ML-r²SCAN gives YPd2Tb2 in I4/mmm a R at λ = 633 nm of 57.6 %.
ML-r²SCAN predicts that Hf5In2Al in I4/mmm, tetragonal has a R at λ = 633 nm of 54.1 %.
ML-r²SCAN gives Li4Au in I4/m, tetragonal a R at λ = 633 nm of 83.7 %.
ML-r²SCAN gives Sc12Nb3GaNi15 in P3m1, trigonal a R at λ = 633 nm of 48.2 %.
ML-r²SCAN gives LuNiZn4 in Cmcm, orthorhombic a R at λ = 633 nm of 68.8 %.
ML-r²SCAN gives Cu2Co3PdS8 in Pmm2 a R at λ = 633 nm of 47.3 %.
ML-r²SCAN gives Ba4Y2Ge3Pd24 in Amm2, orthorhombic a R at λ = 633 nm of 55.1 %.
ML-r²SCAN gives Sr2PtCuAl4 in Amm2 a R at λ = 633 nm of 50.6 %.
ML-r²SCAN gives LiHoBa in P4/nmm, tetragonal a R at λ = 633 nm of 60.2 %.
ML-r²SCAN gives Nb2PdC in R-3m, rhombohedral a R at λ = 633 nm of 56.5 %.
ML-r²SCAN predicts that Ca3HfAg20 in Cmmm, orthorhombic has a R at λ = 633 nm of 77.4 %.
ML-r²SCAN gives HfSc2PtN in P4/mmm, tetragonal a R at λ = 633 nm of 42.5 %.
ML-r²SCAN predicts that Y3Zr3ThP8 in I4_1/amd, tetragonal has a R at λ = 633 nm of 37.5 %.
ML-r²SCAN predicts that Mg3MnAu4 in P4/mmm has a R at λ = 633 nm of 79.4 %.
ML-r²SCAN gives YPtPb2 in P4/nmm, tetragonal a R at λ = 633 nm of 64.2 %.
ML-r²SCAN gives CaAu6Zn6 in Immm, orthorhombic a R at λ = 633 nm of 76.7 %.